Estimates, from a fitted model

For each compound: ML-estimated C12 [GPa]; ML-estimated average atomic volume [Å³ per atom]; ML-estimated Debye θ [K]
TiCd2, 46.9, 19.49, 250
LiAlS₂, 31.7, 19.69, 420
Ti₃Ge₂, 94, 16.17, 470
GaO₄V, 93, 11.91, 514
Ti₀.₇₅V₀.₂₅ (Im3̄m, #229), 96, 16.65, 280
LiCdF₃, 48.1, 11.72, 361
Hg₀.₉₄Ni₀.₀₆O, 57, 15.79, 150